# Surrogate-model predictions for possibly hypothetical materials

ML-r2SCAN run on LuZrSbO₆ in #163 finished: transverse sound speed = 3.37 km/s
ML-r2SCAN run on K4Mg3Al3As2H17 in P-1 finished: transverse sound speed = 2.66 km/s